ML estimates (not simulated directly):

Crystal	Space group	Method	Mean electron effective mass [m_e]
Pd2MnPuO6	R-3	ML-r2SCAN+U	2.44